Estimated by a model fitted to DFT

VTc (111) with a NbRh3 (111) overlayer was studied in surrogate r2SCAN+rVV10, where its work of separation equals 4.59 J/m².

Within surrogate r2SCAN+rVV10, V3Ge (110) with a NbGa3 (001) overlayer is found to have a work of separation of 4.18 J/m².

Ti3O (0001) with a Sb2Te (0001) overlayer was studied in surrogate r2SCAN+rVV10, where its work of separation equals 2.3 J/m².

Ca3Ti2O7 (110) with a Pt3Si (110) overlayer was studied in surrogate r2SCAN+rVV10 (remark: this method failed a lab check: work of separation), where its work of separation equals 1.32 J/m².